Surrogate-model predictions

Task: estimate the ML-r²SCAN+rVV10 result for Fm-3m Co2MnGa(110) on Fm-3m TbAs(100).
Answer: work of separation W_sep 2.17 J/m²